Task: estimate the ML-DFT-r2SCAN result for Y4ZnIn3 (P4/mmm, no. 123).
Answer: Poisson's ratio 0.281

Task: estimate the ML-DFT-r2SCAN result for Ca5LaCo4Ni24As18 (P-6, no. 174).
Answer: Poisson's ratio 0.317

Q: What does ML-r2SCAN+rVV10 give for Y6PtI10 (P-1, no. 2)?
A: The Poisson's ratio is 0.221.

Task: estimate the ML-DFT-r2SCAN result for Fe3Co6Ni27Ru2 (Cmmm).
Answer: Poisson's ratio 0.293

Task: estimate the ML-DFT-r2SCAN result for V2ZrMn3 (P4/mmm, no. 123).
Answer: Poisson's ratio 0.195

Task: estimate the ML-DFT-r2SCAN result for AlSnP14 (Pnma, no. 62).
Answer: Poisson's ratio 0.228

Task: estimate the ML-r2SCAN+rVV10 result for BTe (R3m).
Answer: Poisson's ratio 0.180

Task: estimate the ML-DFT-r2SCAN result for YScZn (P-62m).
Answer: Poisson's ratio 0.259